Read every value below as a machine-learned estimate of what the stated method would give, not as a calculation or measurement. Some random noise has been added.

Surrogate r2SCAN+rVV10 work of adhesion (energy per area to part the interface into relaxed surfaces, leaving the impurity where the energy is lower) for delafossite-type PtCoO2(01-12) covered first with S at a coverage of 3/4 ML and then with Os(0001) (remark: this method has passed no lab check, and failed one on pairs that react): 0.6 J/m².
Property: film-substrate work of separation (including relaxation, with the impurity remaining on the surface where it is more stable); system: an overlayer of Mo(110) on polar orthorhombic hafnia-type ZrO2(210) with 5.2 atoms/nm² of P at the buried interface (remark: not checked against measurements); surrogate r2SCAN value: 0.3 J/m².
Surrogate r2SCAN+rVV10 | an interface holding H at a coverage of 1/4 ML between Os(0001) and Pt-ended delafossite-type PtCoO2(0001) (remark: this method has passed no lab check, and failed one on pairs that react) | work of adhesion (energy per area to part the interface into relaxed surfaces, leaving the impurity where the energy is lower) | about 4.8 J/m²
For the relaxed film-substrate work of separation of the interface between Au(111) and Ta3N5(011) (pseudobrookite structure) containing F at 14.3 atoms per nm² (remark: this method failed its lab check), surrogate r2SCAN+rVV10 yields about 1.7 J/m2.
The relaxed adhesion energy (work per area to split the interface, minimized over which surface keeps the impurity) obtained with surrogate r2SCAN for an interface holding Cl at 1.57 monolayer coverage between Bi(0001) and CoSi2(110) (fluorite structure) (remark: not checked against measurements) is 0.2 J/m2.
With surrogate r2SCAN+rVV10, the relaxed separation work for Rh(111) deposited over H at an areal density of 5.0 nm^-2 on wurtzite-type ZnO(10-10) (remark: this method failed a lab check: a work of adhesion's change between two substrates) is about 1.6 J/m².
Note on the W(110)/rock salt-type MgO(001) boundary decorated with a sheet density of 1.1e15 N atoms per cm² (remark: this method failed a lab check: a work of adhesion's change between two substrates): separation energy per unit area (after relaxation, impurity kept on the side that minimizes the energy) with surrogate r2SCAN+rVV10 is 0.8 J/m².
Method: surrogate r2SCAN+rVV10; property: relaxed work of separation; structure: delafossite-type PtCoO2(01-12) coated with Pt(001), with a sheet density of 2.9e14 Cl atoms per cm² at the boundary (remark: this method has passed no lab check, and failed one on pairs that react); value: 1.06 J/m2.
System: an interface holding 4.8 F atoms per square nanometre between Bi(0001) and Fe2P-type Pd2Si(0001) (remark: this method has passed no lab check, and failed one on pairs that react); functional: surrogate r2SCAN+rVV10; impurity-modified work of separation: 0.6 J/m2.
Here the relaxed adhesion energy (work per area to split the interface, minimized over which surface keeps the impurity) for a film of Cu(111) on LiF(110) (rock salt structure) with B at 9.0 atoms per nm² at the interface (remark: not checked against measurements) is given by surrogate r2SCAN as 0.2 J/m².
If surrogate r2SCAN+rVV10 is used for CrB-type VB(101) covered first with Cl at a coverage of 1/4 ML and then with Pd(001) (remark: this method has passed no lab check, and failed one on pairs that react), the resulting relaxed interfacial work of separation is 2.45 J/m2.
